crystal & space group & functional & resistivity at 300 K [μΩ cm] \\
\hline
Hg2Dy & No. 194 & ML-PBEsol with spin–orbit coupling & 56 \\
Ca8OBr4 & P-4m2 & ML-r2SCAN meta-GGA & 56 \\
In2Ir & No. 225 & ML-r2SCAN meta-GGA & 9.8 \\
YEr2Fe6Pt2 & P-4m2 & ML-r2SCAN meta-GGA & 43.8 \\
Ni2La3Si3 & No. 63 & ML-r2SCAN meta-GGA & 121 \\
W2Ir11Mo3Fe4Hf12 & No. 157 & ML-r2SCAN meta-GGA & 54 \\
RhFeGa11Tb3 & No. 139 & ML-r2SCAN meta-GGA & 35.1 \\
SnY & No. 63 & ML-PBEsol with spin–orbit coupling & 30.2 \\
ErS3 & Pmmn & ML-r2SCAN meta-GGA & 26.1 \\
ZrYB4 & No. 39 & ML-r2SCAN meta-GGA & 11.6 \\
TaHf2Se6 & No. 162 & ML-r2SCAN meta-GGA & 105 \\
MgZn12 & Imm2 & ML-r2SCAN meta-GGA & 10.7 \\
Ni2LaSbAs & No. 129 & ML-r2SCAN meta-GGA & 30.6 \\
BiSc3AsO & No. 11 & ML-DFT (PBEsol) & 75 \\
Zn4PtPd3 & No. 47 & ML-r2SCAN meta-GGA & 4.34 \\
LaNdSm & Fd-3m & ML-r2SCAN meta-GGA & 79 \\
VSc4Te3 & No. 139 & ML-r2SCAN meta-GGA & 82 \\
Zn2Y3 & No. 127 & ML-r2SCAN meta-GGA & 127 \\
PtBaSi & No. 198 & ML-PBEsol with spin–orbit coupling & 40.3 \\
Mn3YC & No. 221 & ML-r2SCAN meta-GGA & 54 \\
Zn3Co8Zr & No. 156 & ML-r2SCAN meta-GGA & 40.8 \\
Ga2Ni6Gd3 & No. 229 & ML-DFT (PBEsol) & 102 \\
MoCo2Sr2 & No. 71 & ML-DFT (PBEsol) & 49 \\
Ti5Si2Sb6 & No. 20 & ML-PBEsol with spin–orbit coupling & 33.5 \\